ML estimates for possibly hypothetical materials (not calculations)

PdBi2/monolayer InSe was studied in ML-r2SCAN+rVV10, where its energy per unit area to separate the interface into unrelaxed slabs equals 0.33 J/m².
Within ML-DFT (r2SCAN), the amorphous Al2O3/largely disordered NiNb interface (remark: a learned potential made the glass; this method failed a lab check) is found to have an effective workfunction Φ_eff of 4.01 eV.
Pnma Ni2Si(101) on Pnnm FeSe2(010) was studied in ML-r2SCAN+rVV10 (remark: this method failed a lab check), where its work of separation equals 1.88 J/m².
HgTa2O6 [Pbcn] was studied in ML-r2SCAN+rVV10, where its estimated band gap equals 3.32 eV.